Surrogate-model predictions

formula, space group, system, functional, remark, result
4H-SiC, -, O_C substitution beside Cl substituting for C, ML-HSE06, shallow levels aren't counted, transition level above valence band (+3/+2) 1.92 eV
bixbyite In2O3, -, Li on In's site next to Ti on In's site, ML-predicted HSE06, shallow levels aren't counted, transition level above valence band (+2/+1) 0.32 eV
wurtzite BeO, P63mc, 1NN complex of the B-on-Be substitution with the Fe_Be substitutional defect, estimated HSE06, shallow levels aren't counted, ε(-1/-2) above the valence band maximum 8.18 eV
zinc-blende SiGe, F-43m, "B on Si's site next to interstitial N, an ordered alloy", estimated HSE06, shallow levels aren't counted, 0/-1 thermodynamic level (from VBM) 0.67 eV
wurtzite GaN, -, 1NN complex of one Mn atom in place of a host Ga atom with a single Nb atom replacing Ga, ML-estimated HSE06, shallow levels aren't counted, E(+2/+1) − E_VBM 0.71 eV
w-AlN, -, Ca in place of one Al atom paired with a W_Al substitution, estimated HSE06, shallow levels aren't counted, +2/+1 ionization level above the VBM 2.12 eV
bulk hexagonal BN, -, first-neighbour pair formed by Hf substituting for B and the N vacancy, estimated HSE06, shallow levels aren't counted, transition level above valence band (0/-1) 4.51 eV
zinc-blende GaP, F-43m, single S atom replacing P in the first coordination shell of F on the P sublattice, estimated HSE06, shallow levels aren't counted, (+3/+1) level measured from the valence band maximum 0.54 eV
MgO, Fm-3m, Br at a site normally held by O and the Ca_Mg substitutional defect side by side, ML-predicted HSE06, shallow levels aren't counted, position of the +2/+1 level above the VBM 0.29 eV
zinc-blende GaAs, F-43m, As at a site normally held by Ga in the first coordination shell of one Co atom in an interstitial position, ML-HSE06, shallow levels aren't counted, transition level above valence band (+2/+1) 0.16 eV
"hafnon, HfSiO4", -, nearest-neighbour configuration of S occupying one O site and Ta substituting for Si, surrogate HSE06, shallow levels aren't counted, +3/+1 thermodynamic level (from VBM) 1.43 eV
orthorhombic Si2N2O, -, Mg on Si's site next to a vacancy of O, surrogate HSE06, shallow levels aren't counted, transition level above valence band (-1/-2) 3.49 eV
silicon, -, first-neighbour pair formed by interstitial K and one Co atom in an interstitial position, ML-predicted HSE06, shallow levels aren't counted, ε(+1/0) above the valence band maximum 1.06 eV
rutile (TiO2), -, Al on Ti's site next to interstitial Cu, ML-predicted HSE06, shallow levels aren't counted, 0/-1 ionization level above the VBM 3.19 eV
diamond, -, single N interstitial in the first coordination shell of the Mn interstitial, estimated HSE06, shallow levels aren't counted, transition level above valence band (+1/0) 3.1 eV
alpha-quartz SiO2, P3221, substitutional Zr on the Si site adjacent to the Sr-on-Si substitution, ML-estimated HSE06, shallow levels aren't counted, -1/-2 ionization level above the VBM 3.59 eV
hexagonal La2O3, P-3m1, Ge on La's site next to W on La's site, ML-estimated HSE06, shallow levels aren't counted, -4/-6 charge-state transition energy above the VBM 5.18 eV
α-Al2O3, R-3c, Ga_Al-Ta_Al pair, ML-HSE06, shallow levels aren't counted, transition level above valence band (-1/-2) 7.35 eV
β-Ga2O3, C2/m, vacant oxygen site next to a Mn_i interstitial, estimated HSE06, shallow levels aren't counted, thermodynamic +2/+1 level above the valence band 2.63 eV
monoclinic hafnium oxide, P2_1/c, complex of interstitial vanadium and a substitutional Fe impurity at the Hf site, ML-HSE06, shallow levels aren't counted, transition level above valence band (0/-1) 3.63 eV
2H-WSe2, -, 1NN complex of one Ba atom in place of a host W atom with Ti occupying one W site, ML-estimated HSE06, shallow levels aren't counted, energy of the -1/-2 transition above the valence band top 0.9 eV
sphalerite-type CdTe, -, "substitutional Y on the Cd sublattice next to an extra, interstitial N atom", estimated HSE06, shallow levels aren't counted, thermodynamic charge transition level (+1/0) from the valence band 0.27 eV
"zircon, ZrSiO4", -, Ba on Si's site next to Ge on Si's site, estimated HSE06, shallow levels aren't counted, 0/-1 thermodynamic level (from VBM) 2.23 eV
InGaZnO4, P2/m, "Co_i defect paired with Zn occupying one Ga site at nearest-neighbour distance, an ordered alloy", ML-predicted HSE06, shallow levels aren't counted, +2/+1 thermodynamic level (from VBM) 0.67 eV